Surrogate-model predictions

Pm-3m ZrIr3(110) on I4/mmm Ba2ZnN2(101) / ML-r²SCAN+rVV10 (remark: this method failed a lab check: work of separation) / W_sep 2.1 J m⁻²